- tetragonal Rb₂[B(OH)₄]Cl in P4/nmm: ML-r²SCAN electron effective mass m* 0.48 mₑ
- BeGe2O5 in Cmce: ML-HSE06 static dielectric constant 10.6
- monoclinic BaMg₂Al₂N₄ in Cm: ML-r²SCANh estimated electronic band gap 3.45 eV
- KCaYSnBr10 in P1: ML-r²SCAN+rVV10 estimated electronic band gap 2.01 eV